Machine-learning estimates for materials that may not exist (not first-principles results).

Within ML-r2SCAN+rVV10, CsK3RbNa3Fe8S16 (P1) is found to have a valence-band hole effective mass of 4 m_0. Within ML-r2SCAN, averaged at 300 K, over all directions, Zn<sub>2</sub>S<sub>5</sub> (#15) is found to have a ⟨m<sub>h</sub>*⟩ of 1.1 m_0. SrSiAg<sub>2</sub>Te<sub>2</sub>PtS<sub>10</sub> (#23) was studied in ML-r²SCAN, where its valence-band hole effective mass equals 1.2 m_0. Within an ML model of a calculation of effective masses (r2SCAN on HSE06's structure, without spin-orbit coupling), kotoite-type cadmium orthoborate is found to have a ⟨m<sub>h</sub>*⟩ of 1.7 m_0. Within ML-r²SCAN, perovskite thulium chromite is found to have a valence-band hole effective mass of 5 m_0. LiSrSbS<sub>3</sub> (#14) was studied in ML-r²SCAN, where its valence-band hole effective mass equals 1.2 m_0. Within ML-r2SCAN+rVV10, Li5AsS4Cl2 (Amm2) is found to have a valence-band hole effective mass of 1.6 m_0. C7H11NO7 (P21/c) was studied in ML-r2SCAN+rVV10, where its valence-band hole effective mass equals 10 m_0. Within ML-r2SCAN+U, Cs<sub>3</sub>VF<sub>6</sub>·4H<sub>2</sub>O (#71) is found to have a valence-band hole effective mass of 33 m_0. Within ML-r²SCAN, Rb<sub>3</sub>TlRu<sub>2</sub>O<sub>8</sub> (#164) is found to have a valence-band hole effective mass of 16 m_0. Ba<sub>2</sub>SF<sub>2</sub> (#164) was studied in ML-r²SCAN, where its valence-band hole effective mass equals 3 m_0. LiScHfZrS<sub>6</sub> (#5) was studied in ML-r2SCAN+rVV10, where its valence-band hole effective mass equals 0.8 m_0. Within ML-r²SCAN, CsLi<sub>6</sub>TaO<sub>6</sub> (#166) is found to have a valence-band hole effective mass of 2.1 m_0. C<sub>32</sub>H<sub>22</sub>As<sub>2</sub>N<sub>4</sub>O<sub>2</sub> (#2) was studied in ML-r2SCAN+rVV10, where its valence-band hole effective mass equals 9 m_0. Within ML-r²SCAN, C3H3AgN2O3S (P2_1/c) is found to have a valence-band hole effective mass of 6 m_0. Within ML-r2SCAN+rVV10, Rb<sub>3</sub>TlNp<sub>2</sub>S<sub>6</sub> (#12) is found to have a valence-band hole effective mass of 2.7 m_0.